# Approximate values from a learned model for materials that may not exist (not simulated directly)

According to ML-r2SCAN meta-GGA, Ca3Si5 in Fdd2 has a Re(ε) at 633 nm of 5.7.

According to ML-r2SCAN+rVV10, K3Bi2 in C2/c has an interband contribution to ε_2 at 5 eV of 4.68.

According to ML-r2SCAN+rVV10, TlSeF5 in Pnma has a phonon contribution to the Helmholtz free energy (T = 298 K) of -14 meV/atom.

According to ML-r2SCAN meta-GGA, V3ZnMn2 in P6_3/mmc has an elastic constant C44 of 71.9 GPa.

According to ML-r2SCAN+rVV10, ZrScV2Se8 in Cmmm has an elastic constant C11 of 81 GPa.

According to ML-r2SCAN meta-GGA, Zr2GaSi in P2_1/m has a bare intraband plasma frequency ħω_p of 3.74 eV.

According to ML-r2SCAN meta-GGA, Ra4LaPd3O12 in Im-3m has a DOS(E_F) of 0.541 per eV per atom.

At the ML-r2SCAN meta-GGA level, CeFeCo in C2/m shows an interband contribution to ε_2 at 2 eV of 26.2.